Surrogate-model predictions

beta-Si3N4, K_i-Ti_Si | ML-predicted HSE06 hybrid DFT | binding energy Eb ((Ti_Si–K_i) (q = 0) from Ti_Si (q = -1) + K_i (q = +1), isolated defects minus complex) 1.01 eV
HfZrO4 in Pc, B on Hf's site next to F on O's site, an ordered alloy | surrogate HSE06 hybrid DFT | binding energy Eb ((B_Hf–F_O) (q = +2) from B_Hf (q = +1) + F_O (q = +1), isolated defects minus complex) 0.56 eV
4H-SiC in P63mc, Mg_C-As_Si | surrogate HSE06 hybrid DFT | binding energy Eb ((As_Si–Mg_C) (q = +2) from As_Si (q = +1) + Mg_C (q = +1), isolated defects minus complex) 0.51 eV
GaSb in F-43m, migration of the Hf_Ga–v_Ga pair, zinc-blende, 1- charge state | ML-predicted r2SCAN meta-GGA | migration barrier 1.8 eV
bixbyite In2O3 in Ia-3, F_i-Br_O | estimated HSE06 hybrid DFT | binding energy Eb ((Br_O–F_i) (q = +3) from Br_O (q = +3) + F_i (q = 0), isolated defects minus complex) 0.92 eV
wurtzite GaN in P63mc, Fe on Ga's site next to Mn on Ga's site | ML-estimated HSE06 hybrid DFT | binding energy Eb (neutral defects, isolated defects minus complex) 0.22 eV
AlAs in F-43m, He diffusing interstitially, zinc-blende, neutral charge state | ML-r2SCAN meta-GGA | migration barrier 0.88 eV
cubic diamond (C), Mn_i-In_C | estimated HSE06 hybrid DFT (remark: shallow levels aren't counted) | donor level (0/+) above Ev 3.07 eV
InGaZnO4 in P2/m, N_i-Re_Ga, alloy in an ordered configuration | ML-predicted HSE06 hybrid DFT (remark: shallow levels aren't counted) | transition level (3+/5+) above Ev 0.33 eV
monoclinic ZrO2, W_Zr-F_O | surrogate HSE06 hybrid DFT (remark: shallow levels aren't counted) | double donor level (+/2+) above Ev 3.28 eV
ZnTe in F-43m, B on Zn's site next to interstitial Be | surrogate HSE06 hybrid DFT | binding energy Eb (neutral defects, isolated defects minus complex) 0.75 eV
hexagonal GeO2, P_Ge-Ca_Ge | estimated HSE06 hybrid DFT (remark: shallow levels aren't counted) | donor ionization energy (0/+) 3.81 eV
zinc-blende SiGe in F-43m, Mg on Si's site next to Sn on Si's site, an ordered alloy | ML-estimated HSE06 hybrid DFT | binding energy Eb (neutral defects, isolated defects minus complex) 0.1 eV
alpha-Al2O3 in R-3c, Y_Al-Fe_Al | ML-HSE06 hybrid DFT | binding energy Eb ((Fe_Al–Y_Al) (q = 0) from Fe_Al (q = 0) + Y_Al (q = 0), isolated defects minus complex) 0.17 eV
diamond cubic Si, Pd_Si-As_Si | ML-estimated HSE06 hybrid DFT (remark: shallow levels aren't counted) | acceptor ionization energy (-/0) 1.02 eV
SiO2 in P3221, migration of the C_O–v_O pair, α-quartz, 2+ charge state | surrogate HSE06 hybrid DFT | migration barrier 3.79 eV
sinoite (Si2N2O), Cl_i-C_i | surrogate HSE06 hybrid DFT | binding energy Eb ((C_i–Cl_i) (q = -3) from C_i (q = -2) + Cl_i (q = -1), isolated defects minus complex) -0.12 eV
monoclinic HfO2, O_i-Ba_Hf | ML-estimated HSE06 hybrid DFT | binding energy Eb ((Ba_Hf–O_i) (q = -4) from Ba_Hf (q = -2) + O_i (q = -2), isolated defects minus complex) 0.04 eV
Y2O3 in Ia-3, W diffusing interstitially, bixbyite, 4+ charge state | ML-predicted r2SCAN meta-GGA | migration barrier 2.12 eV
rhombohedral LaAlO3, Cd_Al-As_La | ML-estimated HSE06 hybrid DFT | binding energy Eb ((As_La–Cd_Al) (q = +3) from As_La (q = +2) + Cd_Al (q = +1), isolated defects minus complex) 0.51 eV
MgO in Fm-3m, interstitial Co next to interstitial N | ML-estimated HSE06 hybrid DFT (remark: shallow levels aren't counted) | donor level (0/+) above Ev 3.56 eV
Ge in Fd-3m, Ti migration by the interstitial mechanism, diamond-cubic, charge 0 | ML-r2SCAN meta-GGA | migration barrier 1.2 eV
zincite (ZnO), Cu_i-Re_Zn | surrogate HSE06 hybrid DFT (remark: shallow levels aren't counted) | triple donor level (2+/3+) above Ev 1.37 eV
ZB GaAs, Si_As-Al_Ga | estimated HSE06 hybrid DFT | binding energy Eb (EF = Ev + Eg/2, isolated defects minus complex) -0.1 eV